crystal; symmetry; theory; result
TiAl3V4Cu2Ru2; R3, no. 146; ML-DFT-r2SCAN; absorptive part ε2 of the interband dielectric function averaged from 800 to 2500 nm 42.9
SrSn6Al2; P4/mmm, no. 123; ML-DFT-r2SCAN; ε″ (interband, 0.75 eV) 90
Sc4Ga4Ag3Ru6Au5; C2/m, no. 12; ML-DFT-r2SCAN; reflectivity at the bottom of the spectral dip 49.3 %
Cr(110) on OsO2(101) (rutile structure); -; ML-r2SCAN+rVV10; interface distance d_int 1.28 angstrom